Throughout this document, values are a machine-learned model's estimates of what the named functional would produce, not calculations or measurements. Some random noise has been added.

The entry for the interface between CuAu(101) and cuprite-type Cu₂O(111) containing Mg at a dose of 1.4e15 cm^-2 (remark: this method failed a lab check: a work of adhesion's change between two substrates) records the ML-estimated r2SCAN+rVV10 separation energy per unit area (after relaxation, impurity kept on the side that minimizes the energy) as 2.0 J/m².
Here the relaxed interfacial work of separation for Ag(111) deposited over 7.9 atoms/nm² of N on orthorhombic perovskite-type LaInO₃(010) (remark: this method failed a lab check: a work of adhesion's change between two substrates) is given by ML-estimated r2SCAN+rVV10 as about 0.7 J/m².
Note that the ML-estimated HSE06 E$_{bind}$ (neutral pair from neutral constituents, > 0 is attractive) for the Re$_{Si}$–Y$_{Si}$ complex in silicon-I is about 2.4 eV.
If you need the binding energy (positive if they attract) (between neutral defects) for the vacancy-Na pair (V<sub>As</sub>–Na<sub>i</sub>) in cubic boron monoarsenide (F-43m, No. 216), ML-estimated HSE06 gives about 3.7 eV.
Our ML-estimated HSE06 estimate of the sequential binding energy (energy with which the preformed neutral cluster holds one further neutral interstitial) for a dopant-vacancy complex of composition Be4V in diamond cubic Si (Fd-3m) after capturing a single Mo interstitial is about 2.78 eV.
Result for one S atom in an interstitial position at the boundary between Ge(001) and a film of NiGa (remark: an idealized interface), ML-estimated r²SCAN level, segregation energy (dopant energy at the best interface site minus that inside the semiconductor): -2.11 eV.
